Learned estimates of DFT results (not calculations):

crystal	symmetry	case	theory	remark	result
B6As	R-3m	at 300 K	ML-DFT (r2SCAN)	-	median mean free path Λ of thermal energy carriers 584 nm
Cs10K5Fe3O12	P1	at 300 K	ML-DFT (r2SCAN)	-	phonon thermal conductivity for a grain size of 100 nm 0.5 W/(m K)
BaFePb2F8	No. 2	-	ML-r2SCAN+U	-	centroid of the phonon DOS 189 cm-1
Sr3VO5	No. 130	-	ML-DFT (r2SCAN)	-	ΔE to next VB (same spin) 0.00 eV
B2O3	No. 206	H_{i} defect, defect formation energy minimized over growth conditions	ML-r2SCAN with HSE06 band edges	further charges may be stable	E_f(q = -1, EF = E_VBM) 7.2 eV
SrY2PtAu	No. 123	-	ML-DFT (r2SCAN)	-	product of resistivity and electron mean free path along the least favourable axis 21 ×10⁻¹⁶ Ω m²
TiVCo2SnBi	No. 115	-	ML-DFT (r2SCAN)	-	centroid of the phonon DOS 193 cm-1
RuRh2Ni3	Pmmm	-	ML-DFT (r2SCAN)	-	elastic constant C11 394 GPa
Zr6AgBi2	No. 189	-	ML-DFT (r2SCAN)	-	lowest plasmon excitation energy 16 eV
Li2Fe6Co9Bi	P2/m	-	ML-DFT (r2SCAN)	-	cohesive energy Ec 4.3 eV atom⁻¹
La4Y3Al5Ni2B5	No. 21	-	ML-DFT (r2SCAN)	-	minimum Drude plasma frequency over polarization directions 1.6 eV
Sr2SiO4	Fddd	at 300 K	ML-DFT (r2SCAN)	-	phonon frequency below which 90% of the heat is carried 147 cm-1
Bi2NiO4	Ccce	-	ML-r2SCAN+D4	-	atomic volume 14 Å3/atom
LiMgP	No. 186	-	ML-DFT (r2SCAN)	-	atomic volume 18 Å3/atom
ScCrNb3	No. 63	-	ML-r2SCAN+rVV10	-	DFT+SOC formation energy 0.1 eV atom⁻¹
K3NaCaCl6	No. 167	-	ML-DFT (r2SCAN)	-	electron effective mass along c 0.4 m₀
CsB(SeO4)2	P-1	-	ML-DFT (r2SCAN)	-	elastic constant C12 15 GPa
Sc4O4BrCl3	No. 99	-	ML-DFT (r2SCAN)	-	hole effective mass along c 10 m₀
Ba2SnSe3F2	No. 62	at a temperature of 300 K	ML-DFT (r2SCAN)	-	phonon thermal conductivity for a grain size of 100 nm 1.3 W/(m K)
La3AcSi4O13	No. 2	-	ML-DFT (r2SCAN)	-	Young's modulus 118 GPa
melt-quenched amorphous Sb40Te21Se17S22 (at.%)	-	-	ML-r2SCAN+rVV10	a learned potential made the glass	average coordination number Z 3
Mg3Ir2In3	No. 12	-	ML-DFT (r2SCAN)	-	D_calc 8.6 g/cm^3
CaPt4Al6	No. 155	-	ML-DFT (r2SCAN)	-	R at λ = 633 nm 51 %
PdNiSnF6	P312	-	ML-r2SCAN+U and HSE06	-	largest piezoelectric shear constant d 21 pC/N
CrNaGeP	No. 156	-	ML-DFT (r2SCAN)	-	D_calc 3.9 g/cm^3
Ca2InBiN	P4/mmm	-	ML-DFT (r2SCAN)	-	Poisson's ratio ν 0.21
Sn5Au12Al2	No. 139	-	ML-DFT (r2SCAN)	-	R at λ = 550 nm 76 %
hexagonal perovskite Ba5Nb4O15	-	-	ML-DFT (r2SCAN)	-	F_vib(100 K) 55 meV atom⁻¹
Cs2RbInCl6	No. 166	-	ML-r2SCAN+rVV10	-	electron effective mass along c 0.7 m₀
SrAlH5	No. 62	at a temperature of 300 K	ML-DFT (r2SCAN)	-	κ_lat (c axis) 3.1 W/(m K)
KLi3Lu4O8	No. 148	-	ML-r2SCAN shifted to the HSE06 gap	-	η_max of an ideal 0.5 μm thick solar cell (direct transitions only) 0 %
Rh5PtZn6	No. 71	-	ML-DFT (r2SCAN)	-	bare conduction-electron plasma energy Ep 6.3 eV